Estimates for ideal, clean interfaces

P6222 TaGe2(0001) on Pnma MgB4(100)
functional: ML-predicted r²SCAN+rVV10
remark: this method failed a lab check: work of separation
interfacial work of separation: 1.92 J/m2

Ca(001) deposited on baddeleyite-type ZrO2(−111)
functional: ML-predicted r²SCAN+rVV10
remark: this method failed a lab check: a work of adhesion's change between two substrates
interfacial work of separation: 1.31 J/m2

P6/mmm ZrB2(11-20) on Fd-3m MgSc2S4(100)
functional: ML-predicted r²SCAN+rVV10
remark: this method failed a lab check: work of separation
interfacial work of separation: 1.73 J/m2

hexagonal Co(0001) with a Pt3Si(11-1) overlayer
functional: ML-predicted r²SCAN+rVV10
interfacial work of separation: 3.82 J/m2

Fm-3m TiC(100) on F-43m HoAuSn(110)
functional: ML-predicted r²SCAN+rVV10
remark: this method failed a lab check: work of separation
interfacial work of separation: 2 J/m2

UO2F2(0001) with a NiB(010) overlayer
functional: ML-predicted r²SCAN+rVV10
remark: this method failed a lab check: work of separation
interfacial work of separation: 0.48 J/m2

Ni3B(011) with a ZrGe2(001) overlayer
functional: ML-predicted r²SCAN+rVV10
interfacial work of separation: 3.65 J/m2

CaMg2Sb2(0001) with a FeCo(110) overlayer
functional: ML-predicted r²SCAN+rVV10
remark: this method failed a lab check: work of separation
interfacial work of separation: 1.78 J/m2

Ba3P4(010) with a RbHoS2(0001) overlayer
functional: ML-predicted r²SCAN+rVV10
interfacial work of separation: 0.58 J/m2

Cmcm BaZnOS(010) on F-43m AlP(100)
functional: ML-predicted r²SCAN+rVV10
interfacial work of separation: 0.73 J/m2

Fm-3m InTe(111) on Fm-3m ScB12(111)
functional: ML-predicted r²SCAN+rVV10
interfacial work of separation: 1.74 J/m2

YB2(10-10) with a ScAl3(111) overlayer
functional: ML-predicted r²SCAN+rVV10
interfacial work of separation: 3.63 J/m2

Pt2Si3(0001) with a ZrTe5(010) overlayer
functional: ML-predicted r²SCAN+rVV10
interfacial work of separation: 0.89 J/m2

In6S7(101) with a VIr3(110) overlayer
functional: ML-predicted r²SCAN+rVV10
remark: this method failed a lab check: work of separation
interfacial work of separation: 2.62 J/m2

ZrPtGe(001) with a VN(100) overlayer
functional: ML-predicted r²SCAN+rVV10
interfacial work of separation: 1.73 J/m2

NiGe(101) with an Au(111) overlayer
functional: ML-predicted r²SCAN+rVV10
interfacial work of separation: 2.33 J/m2

Hf2S(0001) with a NdB6(111) overlayer
functional: ML-predicted r²SCAN+rVV10
interfacial work of separation: 3.39 J/m2

Fm-3m CoSi2(110) on Fd-3m ZrW2(110)
functional: ML-predicted r²SCAN+rVV10
interfacial work of separation: 5.12 J/m2

Gd2BiO2(101) with a Dy(0001) overlayer
functional: ML-predicted r²SCAN+rVV10
interfacial work of separation: 2.06 J/m2

SiC(110) [F-43m] with a BaPbO3(121) overlayer
functional: ML-predicted r²SCAN+rVV10
interfacial work of separation: 2.63 J/m2

P4/nmm Ta2Se(001) on Pnma TiSi(110)
functional: ML-predicted r²SCAN+rVV10
interfacial work of separation: 0.7 J/m2

Hf(10-10) with a Ti2GaN(0001) overlayer
functional: ML-predicted r²SCAN+rVV10
interfacial work of separation: 4.07 J/m2

TaIr3(111) with a HoRh(111) overlayer
functional: ML-predicted r²SCAN+rVV10
interfacial work of separation: 4 J/m2

AlSb(100) with a ZnTe(110) overlayer
functional: ML-predicted r²SCAN+rVV10
interfacial work of separation: 0.72 J/m2